Estimates, from a fitted model

YHf5Cu6 intermetallic has an ML-estimated volume per atom of 17.7 Å³.

Using Ca2AgSbTe4? Its ML-estimated bandgap is 0.52 electron volts.

Yb2GaPd3 intermetallic (R-3m) is characterized by a room-temperature ML-estimated lattice constant c of 10.51 Å.

RT ML-estimated bulk modulus of VBi8Te12: 51 GPa